Machine-learning estimates, not calculations

According to ML-predicted r2SCAN+rVV10, Pm-3m CoGa(110) covered by P4/mmm CuAu(101) has a W_sep of 2.7 J/m².

At the ML-predicted r2SCAN+rVV10 level, R-3m KYS2(10-14) covered by I4/mmm hafnium dihydride (101) (remark: this method failed a lab check: work of separation) shows a W_sep of 0.71 J/m².

According to ML-predicted r2SCAN+rVV10, Pm-3m HoRh(100) on Pnma YCuS2(100) (remark: this method failed a lab check: work of separation) has a W_sep of 2.1 J/m².

According to ML-predicted r2SCAN+rVV10, P-62m SrAs(10-10) covered by Fm-3m lead selenide (110) has a W_sep of 0.91 J/m².

According to ML-predicted r2SCAN+rVV10, Pmn2_1 copper zinc silicon sulfide (010) covered by Pm-3m cobalt aluminide (110) (remark: this method failed a lab check: work of separation) has a W_sep of 1.2 J/m².

According to ML-predicted r2SCAN+rVV10, P63/mmc SrAgP(10-10) on P63mc InN(10-10) has a W_sep of 0.91 J/m².

According to ML-predicted r2SCAN+rVV10, Ta(110) on TiB(210) (FeB structure) (remark: this method has passed no lab check, and failed one on pairs that react) has a W_sep of 4.68 J/m².

According to ML-predicted r2SCAN+rVV10, Cmc2_1 strontium pyroniobate (010) covered by I4/m Nb5Se4(100) (remark: this method failed a lab check: work of separation) has a W_sep of 0.21 J/m².

According to ML-predicted r2SCAN+rVV10, F-43m gallium nitride (110) covered by Pnma dinickel germanide (001) (remark: this method failed a lab check: work of separation) has a W_sep of 2.31 J/m².

According to ML-predicted r2SCAN+rVV10, Cmmm BiTi8O7(010) covered by Im-3m tungsten(111) has a W_sep of 3.29 J/m².

According to ML-predicted r2SCAN+rVV10, Pnnm tetraindium triselenide (010) covered by P-4m2 InGaAs2(100) [zincblende (110)] has a W_sep of 0.48 J/m².

At the ML-predicted r2SCAN+rVV10 level, Pm-3m YZn(111) on Fm-3m Co2MnSi(111) shows a W_sep of 3.68 J/m².